Estimates, from a fitted model

# ML-estimated thermal conductivity [W m⁻¹ K⁻¹]; ML-estimated modulus of rigidity [GPa]; ML-estimated enthalpy of formation ΔH_f [eV/atom]; ML-estimated Debye temperature [K]
Tl6SeO6: 0.67, 8.8, -0.8, 130
BeAl1.99Cr0.01O4: 31.2, 162, -3.4, 1050
ZnSnP1.25As0.75: 3.35, 37.3, -0.29, 323
K3ZrMnBiSb: 1.15, 12.0, -0.49, 164
Ca9Zn6Ga9N19: 4.79, 86, -0.77, 521
Ca0.05Sc0.95N: 14.9, 156, -2.1, 819
KIn2Br7: 0.54, 5.5, -1.2, 120
SrFBaBiS3: 0.78, 24.6, -2.0, 231